Machine-learning estimates, not calculations

With ML-predicted r2SCAN+rVV10, we obtain for Fm-3m Rh(110) on P63/mmc Ti2GaN(10-10) an interfacial work of separation of 3.1 J m⁻².
With ML-predicted r2SCAN+rVV10, we obtain for a Ba2NF(10-14)/cubic cadmium sulfide (110) junction an interfacial work of separation of 0.9 J m⁻².